Estimates for ideal, clean interfaces

[ML-r²SCAN+rVV10] monoclinic ZrTe3 (001)/defect chalcopyrite ZnIn2Te4 (100) junction (remark: this method failed a lab check: work of separation): work of separation = 0.24 J/m²
[ML-r²SCAN+rVV10] hexagonal Be (0001)/rhombohedral Ba2NF (01-12) junction (remark: this method failed a lab check: work of separation): work of separation = 0.84 J/m²
[ML-r²SCAN+rVV10] cubic ZrMo2 (100)/fcc Pd (111) junction: work of separation = 5.05 J/m²
[ML-r²SCAN+rVV10] oP10-CrB4 (001)/L12 ScRh3 (111) junction: work of separation = 4.92 J/m²
[ML-r²SCAN+rVV10] Fdd2 Y3Ge5(010) on I4/mcm Hf2Si(101): work of separation = 2.82 J/m²
[ML-r²SCAN+rVV10] hexagonal TaB2 (10-11)/monoclinic TiS3 (001) junction (remark: this method failed a lab check: work of separation): work of separation = 0.85 J/m²
[ML-r²SCAN+rVV10] monoclinic NbTe2 (10-1)/orthorhombic Co2Si (001) junction: work of separation = 1.6 J/m²
[ML-r²SCAN+rVV10] hexagonal Nb4AlC3 (0001)/α-Ta (100) junction: work of separation = 4.11 J/m²
[ML-r²SCAN+rVV10] Fm-3m ZrB12(110) on Pm-3m LaAlO3(110) (remark: this method failed a lab check: work of separation): work of separation = 2.22 J/m²
[ML-r²SCAN+rVV10] fluorite-structured BaF2 (110) with an Au (001) overlayer (remark: this method failed a lab check: a work of adhesion's change between two substrates): work of separation = 0.41 J/m²
[ML-r²SCAN+rVV10] orthorhombic NiSi (001)/cubic Co2MnGa (110) junction: work of separation = 3.46 J/m²
[ML-r²SCAN+rVV10] Fm-3m LuS(100) on Im-3m Na(100): work of separation = 0.39 J/m²